| Formula | Space group | Theory | Static relative permittivity |
|---|---|---|---|
| RbNbS₅ | P2₁/c, #14 | ML-r²SCANh | 8.6 |